* CuInZrSe3 (space group P21/m): ML-DFT (r2SCAN) hole effective mass 0.76 m_e